* monoclinic Ba4SrMg3Ge3B3 in Pm, No. 6: ML-r²SCAN resistivity at 300 K 99 μΩ cm
* cubic EuPd13 in Fm-3c, No. 226: ML-PBEsol resistivity at 300 K 23 μΩ cm
* orthorhombic Al5Ag in Cmmm, No. 65: ML-r²SCAN resistivity at 300 K 5 μΩ cm
* triclinic RuBi2 in P-1, No. 2: ML-r²SCAN resistivity at 300 K 112 μΩ cm
* orthorhombic ScPt2Ge in Cmm2, No. 35: ML-r²SCAN resistivity at 300 K 49 μΩ cm
* Y3AgGa2 in P-3m1: ML-PBEsol with spin–orbit coupling resistivity at 300 K 82 μΩ cm
* cubic Yb2Cr2Ge2PdRh in P23, No. 195: ML-r²SCAN resistivity at 300 K 84 μΩ cm
* HfN in P-62m: ML-r²SCAN resistivity at 300 K 18 μΩ cm